Properties predicted by machine learning (not calculations).

With ML-r2SCAN, we obtain for a neutral vacant Sb site in thorium nickel antimonide ThNi₄Sb₁₂ [Im3̄] (at the Sb-rich extreme) a ΔE_f of 0.76 eV. With ML-r2SCAN, we obtain for a neutral vacant O site in palladium vanadium oxide Pd₂VO₆ [P4₂/mnm] (at the O-rich extreme) a ΔE_f of 1.66 eV. Calculations on a neutral Sc vacancy in Sc2Ga5 [P4/mbm] (Sc-rich) with ML-r2SCAN yield a ΔE_f of 2.59 eV. Calculations on a neutral vacant Ta site in Zr-Ta-Zn-Co compound ZrTa₉Zn₁₀Co₄ [P2/m] (at the Ta-rich extreme) with ML-r2SCAN+rVV10 yield a ΔE_f of 2.20 eV.